# Learned estimates of DFT results

We ran ML-r2SCAN+rVV10 on PSeBr (space group P21/c) and found that its effective mass of electrons is 0.92 m₀.